Source of all values: a machine-learned model estimating the named method's output, not calculations or measurements. Some random noise has been added.

ML-predicted DFT (r2SCAN) puts the interface segregation energy for Nb at an interstitial site at the interface that Si(110) forms with Pd2Ga (remark: an idealized interface) at about -2.77 eV.
ML-predicted DFT (r2SCAN) segregation energy (energy change on moving the dopant from inside the semiconductor to its most stable interface site) for Cr at an interstitial site at the Si(111) face beneath a layer of Mo3Ge (remark: an idealized interface): about -1.31 eV.
With exchange and correlation described by ML-predicted DFT (r2SCAN), the best-site segregation energy for interstitial N in the interfacial region of CaAl2/Si(111) (remark: an idealized interface) is -2.44 eV.
System: an extra Pd atom between lattice sites at the junction of PtSi and Ge(111) (remark: an idealized interface); functional: ML-predicted DFT (r2SCAN); bulk-to-interface segregation energy: -1.4 eV.
In the ML-predicted DFT (r2SCAN) description of S at an interstitial site at the junction of VN (rock salt) and Si(110) (remark: an idealized interface), the segregation energy (best interface site versus semiconductor bulk, negative values favour pile-up) is about -2.5 eV.
ML-predicted DFT (r2SCAN) energy of segregation (dopant at the optimal interface site minus dopant in the semiconductor) for the vanadium interstitial at the junction of CaGe2 and Si(111) (remark: an idealized interface): -0.87 eV.
The interfacial segregation energy obtained with ML-predicted DFT (r2SCAN) for an interstitial F atom at the junction of Tl and Ge(110) (remark: an idealized interface) is -1.5 eV.
For one B atom in place of a host Si atom at the buried interface of WNi4 (relaxed from COD 1523560)-covered Si(111) (remark: an idealized interface), the ML-predicted DFT (r2SCAN) minimum segregation energy (interface minus semiconductor interior, at the most favourable site) is -0.4 eV.
The predicted segregation energy (final minus initial energy as the dopant leaves the semiconductor interior for the best interface site) for one Al atom in an interstitial position at the Ge(100) face beneath a layer of LaSi (FeB type) (remark: an idealized interface), using ML-predicted DFT (r2SCAN), is -3.95 eV.
Based on ML-predicted DFT (r2SCAN), the segregation energy (best interface site versus semiconductor bulk, negative values favour pile-up) for an interstitial Au atom at the Pt2Ge/Ge(111) interface (remark: an idealized interface) is estimated at -1.8 eV.
